According to ML-r2SCAN meta-GGA, a NbCr2/AlP(001) Schottky contact has an interface energy per unit area of 0.82 J/m2.
At the ML-DFT-LDA level, Mn3 Si1 W2 (space group R-3m, #166) shows a bulk modulus B of 306 GPa.
At the ML model of a dielectric-dependent hybrid + SOC level, the interface of β-Ga2O3 with β-AlGaO3 on β-Al1.25In0.5Ga0.25O3(010) (remark: this method failed a lab check) shows an Ec(β-AlGaO3) - Ec(β-Ga2O3) of 1.07 eV.
According to ML-r2SCAN+rVV10, Cr2 Sb2 U1(110) surface (space group C2/c, #15) has a surface energy of 1.08 J/m2.
At the ML-r2SCAN+rVV10 level, amorphous 60Ta2O5–20Nb2O5–20Al2O3 (mol%) (remark: a learned potential made the glass) shows a mass density ρm of 6.17 g/cc.
According to an ML model of a dielectric-dependent hybrid + SOC, the interface of Ba0.5Sr0.5Zr0.25Hf0.75O3 with KTaO3 on SrTiO3(001) (remark: this method failed a lab check) has an Ev(Ba0.5Sr0.5Zr0.25Hf0.75O3) - Ev(KTaO3) of -0.01 eV.
At the ML-r2SCAN+rVV10 level, Cs8 Gd1 Tb7 Te16 (space group P222_1, #17) shows a bulk modulus B of 29.5 GPa.
According to ML-r2SCAN+rVV10, Pnnm CuSe2(010) on P2/c InNbO4(110) (remark: this method failed a lab check) has a work of separation W_sep of 0.46 J/m2.
According to ML-r2SCAN+U, Br6 K1 Li1 U1 (space group P2_1, #4) has a hole effective mass of 19.2 m₀.
At the ML-r2SCAN with HSE06 band edges level, a EuSi2/AlGaN2(0001) Schottky contact (remark: this method failed a lab check) shows an n-type Schottky barrier of 0.89 eV.
According to ML-r2SCAN with HSE06 band edges, ScRh on β-Ga2O3(100) (remark: this method failed a lab check) has an n-type Schottky barrier of 0.06 eV.
At the ML-r2SCAN+rVV10 level, Cs2 Li2 Pa1 Se4 (space group C2/m, #12) shows a hole effective mass of 29.7 m₀.
According to ML-r2SCAN+rVV10, Ga(HPO4)2·H2O (space group P2_1/c, #14) has an average electron effective mass of 0.59 m₀.
At the ML model of a dielectric-dependent hybrid + SOC level, the interface of LaScO3 with La0.5Bi0.5Al0.25Sc0.75O3 on NaTaO3(001) (remark: this method failed a lab check) shows an Ev(LaScO3) - Ev(La0.5Bi0.5Al0.25Sc0.75O3) of -0.77 eV.
According to ML-r2SCAN+U and HSE06, Fe1 O6 Ra2 Sc1 (space group Fm-3m, #225) has an ε∞ of 6.27.
At the ML-r2SCAN+U level, Mo2 O13 Tc2 (space group Cmc2_1, #36) shows a predicted electronic band gap of 2.24 eV.
According to ML-r2SCAN+rVV10 with HSE06 band edges, the S vacancy (VS) in ordered Hf0.75Zr0.25S2 (space group R-3m, #166) (remark: further charges may be stable) has a charge-state transition level (+/0) referenced to the VBM of 1.65 eV.
At the ML-r2SCAN meta-GGA level, erbium oxyselenide(210) surface (space group P2/m, #10) (remark: 4f levels left out) shows an ionisation energy of 4.98 eV.
According to ML-r2SCAN meta-GGA, Bi1 Nb3 S1 U1 (space group P4mm, #99) has a bulk modulus B of 71 GPa.
According to ML-r2SCAN meta-GGA, Na3 O3 Rh1 (space group P4, #75) has an average electron effective mass of 9.1 m₀.
According to ML-HSE06 hybrid DFT, Mg1 Ni3 O4(211) surface (space group Pm-3n, #223) (from the bulk band edges) has an ionisation energy of 5.73 eV.
According to ML-GGA-PBEsol, Au2 Fe1 Rh1(102) surface (space group P4/mmm, #123) has a work function Φ of 5.09 eV.
At the ML-r2SCAN meta-GGA level, C4 Hf3 V1(100) surface (space group C2/m, #12) shows a work function Φ of 3.81 eV.
According to ML-r2SCAN+rVV10, H3 N1 Rb2 Sn2 (space group P2_1/c, #14) has a hole effective mass of 0.91 m₀.